Machine-learning estimates, not calculations

1. 2H-WSe2, rhenium on the tungsten site next to interstitial potassium: ML-HSE06 Fermi-level-dependent binding energy at the valence band's top -0.42 eV
2. zinc-blende CdTe in F-43m, single Cl atom replacing Te in the first coordination shell of Y substituting for Cd: estimated HSE06 binding energy (positive if they attract) (between neutral defects) 0.24 eV
3. wurtzite BeO, Y_Be-Fe_i complex: ML-predicted HSE06 neutral complex dissociation energy 1.64 eV
4. silicon, Pd on Si's site next to Sn on Si's site: estimated HSE06 (remark: shallow levels aren't counted) ε(+1/0) − E_V 0.36 eV
5. CuAu-type InGaAs2, complex of Mo at a site normally held by Ga and the Ge-on-Ga substitution at nearest-neighbour separation, an ordered alloy: ML-estimated HSE06 (remark: shallow levels aren't counted) +2/+1 level below the conduction band minimum 0.37 eV
6. germanium, C atom occupying a Ge site next to a Mn interstitial: ML-HSE06 fixed-charge binding energy (q = +2) 0.12 eV
7. HfSiO4 in I41/amd, La substituting for Hf and one Y atom in place of a host Hf atom on neighbouring sites: ML-estimated HSE06 (remark: shallow levels aren't counted) -1/-2 level, VBM-referenced 0.83 eV
8. diamond, complex of interstitial Li and a Li interstitial: ML-estimated HSE06 (remark: shallow levels aren't counted) (+1/0) level measured from the valence band maximum 2.82 eV
9. α-quartz SiO2, interstitial Li atom and one Re atom in place of a host Si atom side by side: surrogate HSE06 binding energy of the neutral pair 3.06 eV
10. rutile TiO2, single Na atom replacing Ti in the first coordination shell of one Y atom in place of a host Ti atom: ML-HSE06 binding energy (positive if they attract) (Na_Ti(-1) + Y_Ti(0) → Na_Ti–Y_Ti(-1)) 0.38 eV
11. α-Al2O3 in R-3c, S at a site normally held by O with Zr on the Al sublattice as its nearest neighbour: ML-estimated HSE06 binding energy of the +5 complex -1.08 eV
12. β-Si3N4, first-neighbour pair formed by a vacancy left by a missing Si atom and a single Li atom replacing Si: ML-predicted HSE06 (remark: shallow levels aren't counted) thermodynamic charge transition level (-1/-2) from the valence band 2.02 eV
13. cubic ZnSe, Cd on the Zn sublattice directly beside the C-on-Se substitution: ML-HSE06 (remark: shallow levels aren't counted) transition level below conduction band (-1/-2) 1.22 eV
14. monoclinic ZrO2, Si on Zr's site next to Sn on Zr's site: surrogate HSE06 binding energy at E_F = mid-gap 0.31 eV
15. Al, P on Al moving with a neighbouring V_Al, fcc: ML-estimated r2SCAN energy barrier for diffusion (excluding formation) 1.32 eV
16. zinc-blende GaP, Nb substituting for Ga paired with a single Ta atom replacing Ga at nearest-neighbour distance: surrogate HSE06 binding energy (positive if they attract) (Fermi level at mid-gap) 0.35 eV
17. MgO in Fm-3m, S in place of one O atom next to a missing O atom: ML-estimated HSE06 (remark: shallow levels aren't counted) transition level above valence band (+1/0) 3.9 eV
18. w-AlN, complex of Sc replacing an Al atom and a Be atom at an interstitial site: surrogate HSE06 binding energy associated with Sc_Al(0) + Be_i(+2) → Sc_Al–Be_i(+2) 0.36 eV
19. wurtzite GaN, complex of hafnium replacing a gallium atom and a Sn_Ga substitution: ML-estimated HSE06 binding energy of the +2 complex -0.45 eV
20. zircon (ZrSiO4), single C atom replacing Si as a nearest neighbour of C occupying one Si site: ML-estimated HSE06 fixed-charge binding energy for C_Si(-2) + C_Si(-2) → C_Si–C_Si(-4) -0.36 eV
21. 3C-SiC, first-neighbour pair formed by one O atom in an interstitial position and Be at an interstitial site: estimated HSE06 (remark: shallow levels aren't counted) +2/0 ionization level above the VBM 2.13 eV
22. rutile GeO2, substitutional Sr on the Ge sublattice diffusing with a Ge vacancy in the -6 charge state: surrogate HSE06 rate-limiting migration barrier 2.58 eV
23. 2H-MoS2, Ge-on-Mo substitution paired with Ga at a site normally held by Mo at nearest-neighbour distance: ML-estimated HSE06 (remark: shallow levels aren't counted) ε(0/-1) − E_V 0.15 eV
24. monoclinic HfO2 in P21/c, Al substituting for Hf paired with Se on the O site: ML-predicted HSE06 (remark: shallow levels aren't counted) ε(+5/+3) − E_V 0.95 eV